According to ML-r²SCAN+U, the La_Y–Y_La double antisite in F7LaY (space group P21/c) (charge: 0) has a ΔE for site exchange of a nearby atom pair of 0.32 eV.
According to ML-r2SCAN, the Mn_Rh–Rh_Mn double antisite in MnNbRhTi (space group P4mm) (charge: 0) has a ΔE for site exchange of a nearby atom pair of -0.12 eV.